Properties predicted by machine learning for possibly hypothetical materials (not simulated directly)

MnCo2F6 [P-31m]; ML-r²SCAN+U; widest phonon gap: 0 cm-1
Pb5ZrTi4O15 [Cmm2, No. 35]; ML-DFT-r2SCAN; widest phonon gap: 42 cm-1